Within ML-r2SCAN with HSE06 band edges, S on F's site in Li3FeF6 in Pna21 (remark: further charges may be stable) is found to have a (+/0) charge transition level above the VBM of 3.03 eV.